## (112) Ga4Ni3MnY2 surface in P-4m2
ML-RPBE results
RPBE adsorption energy of H: -0.6 eV

## (010) AuPd6Mn5 surface in Immm
ML-RPBE results
RPBE adsorption energy of O: 0.2 eV

## (010) IrBiTe surface in Pbca
ML-RPBE results
RPBE adsorption energy of H: -0.2 eV

## LiTi18Si8S7 in P2/m, (100) surface
ML-RPBE results
RPBE adsorption energy of N: -1.5 eV

## (131) Ti3Hf2C4 surface in C2/m
an ML model of the study of adsorption in HSE06 (starting from r2SCAN's structures) results
ΔE_O* (HSE06): -2.7 eV

## (010) Ni5Y2Si4 surface in Fmmm
ML-RPBE results
RPBE adsorption energy of CO: -1.4 eV

## CaGa4 in I4/mmm, (112) surface
ML-DFT-r2SCAN results
E_ads(O) from r2SCAN: -0.8 eV

## Rh4Ir5 in C2/m, (11-3) surface
ML-DFT-r2SCAN results
E_ads(H) from r2SCAN: -0.7 eV

## (001) Au5Sc surface in P2/m
ML-DFT-r2SCAN results
E_ads(O) from r2SCAN: 1.8 eV

## (100) Sr5GeP2 surface in C2
an ML model of the study of adsorption in HSE06 (starting from r2SCAN's structures) results
ΔE_H* (HSE06): -0.5 eV

## (114) PRh4Al3 surface in I4/mmm
an ML model of the study of adsorption in HSE06 (starting from r2SCAN's structures) results
ΔE_H* (HSE06): -0.6 eV

## (11-21) InHgDy surface in P-62m
ML-RPBE results
RPBE adsorption energy of C: 2.6 eV